Surrogate-model predictions

According to ML-estimated r2SCAN+rVV10, AgBr(100) [Fm-3m] on a Li2O(111) [Fm-3m] substrate has an ideal work of separation (W_sep) of 0.4 J m-2.
At the ML-estimated r2SCAN+rVV10 level, ScPt3(100) [Pm-3m] on a Ca2ZnN2(001) [I4/mmm] substrate (remark: this method failed a lab check: work of separation) shows an ideal work of separation (W_sep) of 1.67 J m-2.
At the ML-estimated r2SCAN+rVV10 level, AuSn4(110) [Ccce] on a TiB2(10-12) [P6/mmm] substrate shows an ideal work of separation (W_sep) of 2.48 J m-2.
According to ML-estimated r2SCAN+rVV10, C2/m CuAl(001) on Pm-3m PaIr3(100) has an ideal work of separation (W_sep) of 5.6 J m-2.